At the ML-r2SCAN+U shifted to the HSE06 gap level, Ca3 Cu1 O12 Se4 (I41/a, #88) shows a predicted onset above band gap of 0.122 eV.

According to ML-r2SCAN+U shifted to the HSE06 gap, Ba5 Co4 O14 V1 (P21, #4) has a predicted onset above band gap of 0.088 eV.

According to ML-r2SCAN shifted to the HSE06 gap, Gd1 O5 W1 (C2/c, #15) has a predicted onset above band gap of 0.136 eV.

At the ML-r2SCAN shifted to the HSE06 gap with spin–orbit coupling level, H2 Se1 Zr1 (R3m, #160) shows a predicted onset above band gap of 0.121 eV.

At the ML-r2SCAN+U shifted to the HSE06 gap level, Nd2 O7 V2 (C2/m, #12) (remark: 4f levels left out) shows a predicted onset above band gap of 0.102 eV.

At the ML-r2SCAN shifted to the HSE06 gap level, Al1 B6 Cd6 Lu1 O18 (R-3, #148) shows a predicted onset above band gap of 0.856 eV.

At the ML-r2SCAN shifted to the HSE06 gap level, SiTeO3 (P21/c) shows a predicted onset above band gap of 0.146 eV.

According to ML-r2SCAN shifted to the HSE06 gap, NaLuCr2S8 (I-4m2) has a predicted onset above band gap of 0.216 eV.

According to ML-r2SCAN shifted to the HSE06 gap, Ca1 O13 Te6 (R-3, #148) has a predicted onset above band gap of 0.054 eV.

According to ML-r2SCAN shifted to the HSE06 gap, ordered Hg0.2Cd0.8F2 (R-3m, #166) has a predicted onset above band gap of 0.947 eV.

According to ML-r2SCAN shifted to the HSE06 gap, NaC4O2N2H3S (C2/m, #12) has a predicted onset above band gap of 0.100 eV.

At the ML-r2SCAN shifted to the HSE06 gap level, C14H15FeNO2 (P21, #4) shows a predicted onset above band gap of 0.043 eV.

At the ML-r2SCAN shifted to the HSE06 gap level, Al1 O6 Se1 Tl1 (P-31c, #163) shows a predicted onset above band gap of 0.436 eV.

According to ML-r2SCAN+rVV10 shifted to the HSE06 gap, Cl8 Pb2 Pt1 (P-42m, #111) has a predicted onset above band gap of 0.371 eV.

According to ML-r2SCAN+rVV10 shifted to the HSE06 gap, Br6 Cl8 Nd2 Th1 Tl2 (C2/m, #12) (remark: 4f levels left out) has a predicted onset above band gap of 0.219 eV.

According to ML-r2SCAN shifted to the HSE06 gap, As2 O7 Sr1 Zn1 (P21/c, #14) has a predicted onset above band gap of 0.469 eV.

At the ML-r2SCAN+rVV10 shifted to the HSE06 gap level, H27 N1 O6 Se24 (P1, #1) shows a predicted onset above band gap of 0.084 eV.

At the ML-r2SCAN+U shifted to the HSE06 gap level, Ca2MnCdW6O20 (C2) shows a predicted onset above band gap of 0.157 eV.

According to ML-r2SCAN shifted to the HSE06 gap, Ac2 S5 Tc1 (I4/m, #87) has a predicted onset above band gap of 0.110 eV.

At the ML-r2SCAN shifted to the HSE06 gap with spin–orbit coupling level, S2 Sb1 (P21, #4) shows a predicted onset above band gap of 0.125 eV.

According to ML-r2SCAN shifted to the HSE06 gap, La2 Li3 O6 Tl1 (C2/m, #12) has a predicted onset above band gap of 0.373 eV.

According to ML-r2SCAN+rVV10 shifted to the HSE06 gap, Hg1 Se3 Si2 Te1 (P1, #1) has a predicted onset above band gap of 0.298 eV.

According to ML-r2SCAN shifted to the HSE06 gap, Am3 Ir1 La9 O24 Pd3 (P-1, #2) has a predicted onset above band gap of 0.058 eV.

At the ML-r2SCAN+U shifted to the HSE06 gap level, F6 Li1 Mg1 Y1 (P-31c, #163) shows a predicted onset above band gap of 0.129 eV.

According to ML-r2SCAN+rVV10 shifted to the HSE06 gap, Ca2 Ge1 Pb1 Se4 (P2/m, #10) has a predicted onset above band gap of 0.257 eV.

At the ML-r2SCAN shifted to the HSE06 gap level, B8 Lu4 O36 Ti9 (P-1, #2) shows a predicted onset above band gap of 0.121 eV.

According to ML-r2SCAN+rVV10 shifted to the HSE06 gap, Ba4 Ge1 S11 Sb2 (Cmc21, #36) has a predicted onset above band gap of 0.223 eV.

According to ML-r2SCAN shifted to the HSE06 gap with spin–orbit coupling, Mg3Zn3B14Cl2O26 (Cc) has a predicted onset above band gap of 0.300 eV.

According to ML-r2SCAN+rVV10 shifted to the HSE06 gap, C17H16BaO2S2 (P21, #4) has a predicted onset above band gap of 0.055 eV.

According to ML-r2SCAN+U+rVV10 shifted to the HSE06 gap, Cd1 Cl6 In1 Mg1 (C2, #5) has a predicted onset above band gap of 0.182 eV.

At the ML-r2SCAN shifted to the HSE06 gap level, Lu1 O6 Sb1 Sr2 (P21/c, #14) shows a predicted onset above band gap of 0.452 eV.

According to ML-r2SCAN shifted to the HSE06 gap, Ag6 Ge1 Mo1 Se8 (P63mc, #186) has a predicted onset above band gap of 0.100 eV.